Surrogate-model predictions

Within ML-estimated HSE06, the Ca_In–Ca_In complex in CuAu-type In₀.₅Ga₀.₅As (modeled as an ordered alloy) is found to have a binding energy (positive if they attract) (Ca_In(-1) + Ca_In(-1) + h⁺ → Ca_In–Ca_In(-1)) of -0.15 eV. The Sn_Sc–As_Sc complex in C-type scandium oxide was studied in ML-predicted HSE06, where its binding energy (positive if they attract) (between neutral defects) equals 0.52 eV.